(312)-oriented Fe₁₃Ga₂ surface (C2/m) | ML-r2SCAN | work function 4.31 eV
lanthanum hafnium oxide (Cmc2₁) | ML-HSE06 | predicted band gap 5.81 eV
Co4La (I4/m) | ML-r2SCAN | plasma frequency 3.34 eV
film of ZrB₁₂ on AlGaN₂(101̄0) | ML-r2SCAN with HSE06 band edges (remark: this method failed a lab check) | electron barrier 1.49 eV